Surrogate-model predictions

At the ML-r2SCAN+rVV10 level, Im-3m Nb(110) on Pnma BiCuS2(001) (remark: this method failed a lab check: work of separation) shows an ideal work of separation of 3.13 J/m^2. According to ML-r2SCAN+rVV10, a film of hexagonal Sr (0001) on hexagonal K3P (10-10) (remark: this method failed a lab check: work of separation) has an ideal work of separation of 0.33 J/m^2. At the ML-r2SCAN+rVV10 level, a film of trigonal TiSe2 (0001) on hexagonal LaZn5 (11-21) shows an ideal work of separation of 1.24 J/m^2. At the ML-r2SCAN+rVV10 level, a film of body-centered cubic V (110) on rhombohedral LaAlO3 (01-12) (remark: this method failed a lab check: work of separation) shows an ideal work of separation of 2.05 J/m^2. According to ML-r2SCAN+rVV10, a film of face-centered cubic Au (100) on palmierite-type Ba3P2O8 (0001) (remark: this method failed a lab check: work of separation) has an ideal work of separation of 0.45 J/m^2. At the ML-r2SCAN+rVV10 level, a film of orthorhombic TiSi (110) on CsCl-type YAg (100) shows an ideal work of separation of 2.87 J/m^2. According to ML-r2SCAN+rVV10, a film of full-Heusler Co2MnSn (100) on hexagonal WN (0001) has an ideal work of separation of 5.69 J/m^2. According to ML-r2SCAN+rVV10, P6222 TaGe2(0001) on F-43m BN(100) (remark: this method failed a lab check: work of separation) has an ideal work of separation of 2.13 J/m^2. According to ML-r2SCAN+rVV10, a film of orthorhombic CuTe (001) on orthorhombic GeS (100) (remark: this method failed a lab check: work of separation) has an ideal work of separation of 0.33 J/m^2. According to ML-r2SCAN+rVV10, a film of cubic YIr2 (111) on A15 Cr3Si (100) has an ideal work of separation of 4.25 J/m^2. At the ML-r2SCAN+rVV10 level, a film of cubic ScPd3 (100) on C11b TaNi2 (112) shows an ideal work of separation of 4.09 J/m^2. According to ML-r2SCAN+rVV10, a film of tetragonal Mo5Si3 (110) on cubic SrO (100) (remark: this method failed a lab check: work of separation) has an ideal work of separation of 1.09 J/m^2. At the ML-r2SCAN+rVV10 level, a film of 1T-PtTe2 (0001) on orthorhombic SrGa2Te4 (110) (remark: this method failed a lab check: work of separation) shows an ideal work of separation of 0.31 J/m^2. According to ML-r2SCAN+rVV10, a film of B1 LaBi (100) on cubic ZrRh3 (111) has an ideal work of separation of 2.47 J/m^2. At the ML-r2SCAN+rVV10 level, a film of cubic BaSnO3 (100) on monoclinic CuNbO3 (110) shows an ideal work of separation of 1.43 J/m^2. According to ML-r2SCAN+rVV10, a film of hexagonal Li3P (0001) on rhombohedral CuInO2 (11-20) has an ideal work of separation of 1.42 J/m^2. At the ML-r2SCAN+rVV10 level, I4/mcm RbN3(100) on P63/mmc GaS(0001) shows an ideal work of separation of 0.23 J/m^2. According to ML-r2SCAN+rVV10, a film of orthorhombic Nb3B4 (001) on orthorhombic perovskite YScO3 (001) (remark: this method failed a lab check: work of separation) has an ideal work of separation of 2.51 J/m^2. At the ML-r2SCAN+rVV10 level, a film of orthorhombic PtGe (101) on hexagonal C (0001) shows an ideal work of separation of 0.38 J/m^2. At the ML-r2SCAN+rVV10 level, a film of rhombohedral InSe (0001) on hexagonal K3Bi (0001) shows an ideal work of separation of 0.34 J/m^2. According to ML-r2SCAN+rVV10, a film of L12 Ni3Si (110) on TiSi2 (021) [Cmcm] has an ideal work of separation of 4.42 J/m^2. According to ML-r2SCAN+rVV10, a film of monoclinic NbSb2 (10-1) on hexagonal WN (0001) has an ideal work of separation of 2.85 J/m^2. At the ML-r2SCAN+rVV10 level, R-3m PdCoO2(01-15) on P-3m1 BaMg2Bi2(0001) (remark: this method failed a lab check: work of separation) shows an ideal work of separation of 2.18 J/m^2. At the ML-r2SCAN+rVV10 level, Imm2 Cu2GeTe3(101) on P-3m1 SnS2(0001) (remark: this method failed a lab check: work of separation) shows an ideal work of separation of 0.38 J/m^2.